Machine-learning estimates, not calculations

Within surrogate r²SCAN+rVV10, an AuSn(0001) [P63/mmc]/LaCd(111) [Pm-3m] stack is found to have a work of separation of 3.11 J/m^2.
a Cr3C(001) [Pnma]/CuGaS2(103) [I-42d] stack was studied in surrogate r²SCAN+rVV10 (remark: this method failed a lab check: work of separation), where its work of separation equals 3.38 J/m^2.
R-3m Sb(0001) on I4/mmm Ba4Sb2O(001) was studied in surrogate r²SCAN+rVV10 (remark: this method failed a lab check: work of separation), where its work of separation equals 0.47 J/m^2.
a TaB2(10-11) [P6/mmm]/ZnTe(110) [F-43m] stack was studied in surrogate r²SCAN+rVV10 (remark: this method failed a lab check: work of separation), where its work of separation equals 0.89 J/m^2.